At the ML-DFT-HSE06 level, the (201) surface of orthorhombic FInO in Pnma, No. 62 (from the bulk band edges) shows an E_vac − E_VBM of 8.4 eV.
According to ML-DFT-r2SCAN, the (11-20) surface of CdMnS2 in P3m1 (from the bulk band edges) has an E_vac − E_VBM of 6.0 eV.
At the ML-DFT-r2SCAN level, the (110) surface of orthorhombic AlCsLi2O3 in Ama2, No. 40 (from the bulk band edges) shows an E_vac − E_VBM of 3.7 eV.
At the ML-DFT-HSE06 level, the (11-22) surface of hexagonal Ba2NiO5Zn in P-6m2, No. 187 (from the bulk band edges) shows an E_vac − E_VBM of 5.9 eV.
At the ML-DFT-r2SCAN level, the (0001) surface of rhombohedral Ge5O8RbYb in R-3m, No. 166 (from the bulk band edges) shows an E_vac − E_VBM of 3.6 eV.
At the ML-DFT-HSE06 level, the (001) surface of tetragonal BeCdSe2 in P-4m2, No. 115 (from the bulk band edges) shows an E_vac − E_VBM of 5.4 eV.
At the ML-DFT-r2SCAN level, the (010) surface of triclinic O2Si in P-1, No. 2 (from the bulk band edges) shows an E_vac − E_VBM of 9.7 eV.
At the ML-DFT-HSE06 level, the (01-1) surface of triclinic BiH2NpO6 in P-1, No. 2 (from the bulk band edges) shows an E_vac − E_VBM of 7.1 eV.
According to ML-DFT-r2SCAN, the (101) surface of monoclinic Ga5PPbRb2S12 in C2, No. 5 (from the bulk band edges) has an E_vac − E_VBM of 5.9 eV.
At the ML-DFT-HSE06 level, the (021) surface of orthorhombic As2Ba2Cd in Ibam, No. 72 (from the bulk band edges) shows an E_vac − E_VBM of 3.2 eV.
At the ML-DFT-HSE06 level, the (2-1-13) surface of rhombohedral Li8O6Pt in R-3, No. 148 (from the bulk band edges) shows an E_vac − E_VBM of 5.0 eV.
At the ML-r2SCAN+U level, the (110) surface of tetragonal O4SnV in I4_1md, No. 109 (from the bulk band edges) shows an E_vac − E_VBM of 6.7 eV.